# Machine-learning estimates (not simulated directly)

According to ML-r²SCAN, MnNi2In(0 0 1) surface (No. 51) has a work function of 4.4 eV.
According to ML-r²SCAN, the (11-21) surface of YMg5 (P6/mmm) has a work function of 3.7 eV.